ML-r2SCAN meta-GGA predicts that non-crystalline (Al0.77Sc0.23)2O3 (remark: a learned potential made the glass) has a static dielectric constant of 10.8.
ML-HSE06 hybrid DFT predicts that a Li monovacancy in tetragonal AgAl2LiTe4 (I-4, tetragonal) (remark: further charges may be stable) has a transition level above valence band (0/-1) of 0.16 eV.
ML-r²SCAN+rVV10 predicts that a (010)-oriented surface of orthorhombic BeRb2Te2 (Ibam, orthorhombic) has an ionization potential of 3.40 eV.
ML-r²SCAN+rVV10 gives monoclinic Cl6SSn4 (Cm, monoclinic) a mean electron mass of 0.82 electron masses.
ML-HSE06 hybrid DFT gives clinopyroxene CrGe2LiO6 (P21/c, monoclinic) a predicted band gap of 4.65 eV.
ML-r2SCAN meta-GGA predicts that a (10-14)-oriented surface of rhombohedral LiN2Zr (R-3m, rhombohedral) has an adsorption energy of F by r2SCAN of -0.56 eV.
ML-r2SCAN meta-GGA gives a (0001)-oriented surface of trigonal CuO6SiTe (P312, trigonal) (from the bulk band edges) an ionization potential of 6.95 eV.
ML-r²SCAN+rVV10 predicts that Fm-3m SrO(100) on Fm-3m Na2Te(110) (remark: this method failed a lab check) has a work of separation of 0.42 J/m².
ML-r²SCAN+rVV10 predicts that the Ba (110)–FeB-structured HfSi (210) interface (remark: this method failed a lab check) has a work of separation of 1.55 J/m².
ML-r2SCAN meta-GGA gives a neutral Na vacancy in NaBi(SO4)2 (P-1) (Na-rich) a defect formation energy of 5.72 eV.
ML-r2SCAN meta-GGA gives SrLaZn3 (Cmcm) a bulk modulus of 39.8 GPa.
ML-r²SCAN+rVV10 gives orthorhombic Cl5Cs4Rb (Immm, orthorhombic) a hole mass of 3.3 m_e.